PbZn₂P₂O₈ (space group Cm); ML-r²SCAN+U shifted to the HSE06 gap; efficiency of an ideal solar cell 0.5 μm thick by direct absorption: 0.0 %
Nb₅Sb(PO₄)₆ (space group P1); ML-r²SCAN+U shifted to the HSE06 gap; efficiency of an ideal solar cell 0.5 μm thick by direct absorption: 21.9 %
CsNbOBr₂F₂ (space group C2); ML-r²SCAN+rVV10 shifted to the HSE06 gap; efficiency of an ideal solar cell 0.5 μm thick by direct absorption: 0.6 %
Rb₄Zr₂TiO₄(CO₃)₄ (space group C2/c); ML-r²SCAN shifted to the HSE06 gap; efficiency of an ideal solar cell 0.5 μm thick by direct absorption: 0.1 %
strontium zinc hydride SrZn₂H₆ (space group Pnn2); ML-r²SCAN shifted to the HSE06 gap; efficiency of an ideal solar cell 0.5 μm thick by direct absorption: 0.0 %
KLaP₂O₇ (space group P1); ML-r²SCAN shifted to the HSE06 gap; efficiency of an ideal solar cell 0.5 μm thick by direct absorption: 0.0 %
CsY(CO3)2 (space group C2/c); ML-r²SCAN shifted to the HSE06 gap; efficiency of an ideal solar cell 0.5 μm thick by direct absorption: 0.0 %
Sr₂Li₃Sc₂PaTe₉ (space group C2/m); ML-r²SCAN+rVV10 shifted to the HSE06 gap; efficiency of an ideal solar cell 0.5 μm thick by direct absorption: 21.8 %